Approximate values from a learned model for materials that may not exist:

We ran ML-r2SCAN with HSE06 band edges on the tantalum disilicide/diamond (001) interface (remark: this method failed a lab check) and found that its Schottky barrier height for electrons is 4.2 eV.
When a cubic TbHg (110)/orthorhombic V6Si5 (011) junction is calculated with ML-r2SCAN+rVV10 (remark: this method failed a lab check), the work of separation is 2.8 J m-2.
When InAs0.875Sb0.125/In0.0625Al0.9375As on InP(001) is calculated with ML-HSE06 + SOC (remark: this method failed a lab check), the valence band offset Ev(InAs0.875Sb0.125) − Ev(In0.0625Al0.9375As) is 0.7 eV.
When amorphous Zr0.52Ti0.31Al0.17O1.915 is calculated with ML-r2SCAN with HSE06's shift (remark: a learned potential made the glass; this method failed a lab check), the predicted Tauc-plot optical bandgap is 4.4 eV.
We ran ML-DFT (r2SCAN) on amorphous La0.61Si0.33Y0.06O1.665 (remark: a learned potential made the glass) and found that its predicted electronic gap counting tail states is 4.3 eV.
When monolayer tungsten diselenide in contact with dicalcium nitride is calculated with ML-r2SCAN+rVV10, the unrelaxed W_sep is 1.4 J m-2.
When monoclinic Li12Lu4As7P (C2/c, monoclinic) is calculated with ML-DFT (r2SCAN), the average LTC at room temperature excluding isotope scattering, from r2SCAN Boltzmann transport calculations is 2.0 W m-1 K-1.
When Sn diffusion via vacancies in monoclinic Si3Ag4SnS9 (Cc, monoclinic) (ion charge: 2, path: the easiest) is calculated with ML-r2SCAN on a learned potential's paths, the migration barrier is 1.1 eV.
When amorphous La0.78Ta0.22O1.72 is calculated with ML-r2SCAN+rVV10 (remark: a learned potential made the glass), the ΔEf is -3.6 eV atom⁻¹.
We ran ML-r2SCAN+rVV10 with HSE06 band edges on the trigonal SrMg2As2 (10-11)/orthorhombic strontium stannate (010) heterointerface and found that its valence band offset Ev(SrMg2As2) − Ev(SrSnO3) is 2.9 eV.
When triclinic Hf9Sc3Te8S16 (P-1, triclinic) is calculated with ML-hybrid DFT (HSE06), the predicted band gap is 0.0 eV.
When triclinic CsK2Na6P3S12 (P-1, triclinic) is calculated with ML-hybrid DFT (HSE06), the predicted band gap is 3.8 eV.
We ran ML-r2SCAN+rVV10 on R-3m SmSI(0001) on F-43m LuNiSb(110) (remark: this method failed a lab check) and found that its work of separation is 0.4 J m-2.
When amorphous Mg51Al31Si10Ti8 oxide is calculated with ML-hybrid DFT (HSE06) (remark: a learned potential made the glass), the predicted electronic gap counting tail states is 4.7 eV.
We ran ML-PBEsol + SOC on cubic Ti7SbN8 (Fm-3m, cubic) and found that its intrinsic resistivity at 300 K is 41 μΩ·cm.
We ran ML-DFT (r2SCAN) on hexagonal Na9Lu4AlN6 (sodium lutetium aluminum nitride) (P63/mmc, hexagonal) (remark: without LO-TO splitting) and found that its highest phonon wavenumber at q = 0 (without LO–TO splitting) is 665 cm⁻¹.
We ran an ML model of a learned potential on amorphous Se69La25Y6 oxynitride with 20% N and found that its density (d) is 4.5 g cm⁻³.
We ran ML-r2SCAN with HSE06 band edges on Mo3Sn on diamond(110) (remark: this method failed a lab check) and found that its Schottky barrier height for electrons is 4.4 eV.
When rhombohedral LaZn2Ge2F15 (R3c, rhombohedral) is calculated with ML-PBE0 (remark: without LO-TO splitting), the highest phonon wavenumber at q = 0 (without LO–TO splitting) is 687 cm⁻¹.
We ran ML-hybrid DFT (HSE06) on the tetragonal Ag5(PO4)U(100) surface (P4/nmm, tetragonal) (from the bulk band edges) and found that its E_vac − E_VBM is 5.4 eV.
We ran ML-r2SCAN+rVV10 on amorphous Ge39In12Sb9Te40 (remark: a learned potential made the glass) and found that its ΔEf is 0.0 eV atom⁻¹.
When monoclinic K3Sr2BiO6 (potassium strontium bismuth oxide) (C2/m, monoclinic) is calculated with ML-DFT (r2SCAN), the predicted band gap is 2.2 eV.
We ran ML-r2SCAN+rVV10 on amorphous Ga23Ge6S17Te54 (remark: a learned potential made the glass) and found that its modulus of elasticity is 25 GPa.
We ran ML-DFT (r2SCAN) on the (151) facet of orthorhombic HoCoSi2 (holmium cobalt silicide) (Cmcm, orthorhombic) and found that its r²SCAN adsorption energy of C is 2.2 eV.